# Predictions of a model fitted to DFT for known or invented materials

the lithium rubidium telluride LiRbTe (I4/mmm, No. 139) was studied in ML-r²SCAN+rVV10 shifted to the HSE06 gap, where its birefringence at 589 nm equals 0.0190.